At the ML-r2SCAN+rVV10 level, amorphous (SnO2)0.582(P2O5)0.248(In2O3)0.17 (remark: a learned potential made the glass) shows a density of 5.11 g/cm^3.

At the ML-r²SCAN level, amorphous Si0.9Sc0.1O1.143N0.538 (remark: a learned potential made the glass) shows an estimated E_gap (incl. tail states) of 3.24 eV.

At the ML-r2SCAN on a learned potential's paths level, manganese interstitial migration in YAuMn [Pnma] (path: the easiest) shows an E_m of 0.65 eV.

According to ML-r²SCAN, CrCs4Au [Cmmm] has a shear modulus of 3.90 GPa.

According to ML-r2SCAN+U+rVV10, TaVO5 (001) [P4/n] has an E_vac − E_VBM of 9.02 eV.

According to ML-r2SCAN with HSE06 band edges, a vacancy on the tin sublattice in Cd2SnSiN4 [I-4] (remark: further charges may be stable) has a (+/0) thermodynamic transition level above the valence band edge of 1.66 eV.

At the ML-r2SCAN+rVV10 level, RaCaAg2P2 [P-3m1] (at 300 K) shows a lattice thermal conductivity without isotope scattering of 2.66 W/(m K).

At the ML model of a dielectric-dependent hybrid+SOC level, the β-In0.5Al1.5O3/β-Ga2O3 interface, strained to β-Al1.25Ga0.75O3 (010) (remark: this method failed a lab check) shows an E_c(β-Ga2O3) - E_c(β-Al1.5In0.5O3) of -0.78 eV.